Wherever a method is named below, the value is a machine-learned estimate of what it would give, not a calculation or measurement. Some random noise has been added.

Entry for an interstitial C atom in the interfacial region of NiSi2 (fluorite type)/Si(110) (remark: an idealized interface): surrogate r2SCAN interfacial segregation energy (energy at the preferred interface site, taking the semiconductor interior as zero) = -1.75 eV.
For a system consisting of CaGe on Ge(110) with the Co_i defect at the interface (remark: an idealized interface), the surrogate r2SCAN dopant segregation energy (best interface site relative to the semiconductor interior, negative if the interface is preferred) is about -1.2 eV.
If you need the segregation energy (final minus initial energy as the dopant leaves the semiconductor interior for the best interface site) for one vanadium atom in an interstitial position at an interface site in the VSi2 (CrSi2 type)/Si(110) stack (remark: an idealized interface), surrogate r2SCAN gives -3.0 eV.
[surrogate r2SCAN] The energy of segregation (dopant at the optimal interface site minus dopant in the semiconductor) for an interstitial W atom in the interfacial region of HfZn2 (relaxed from COD 7221109)/Si(001) (remark: an idealized interface) is -2.8 eV.
We report the surrogate r2SCAN interfacial dopant segregation energy for the Al (fcc)/Si(111) heterointerface hosting interstitial W (remark: an idealized interface) as about -3.1 eV.
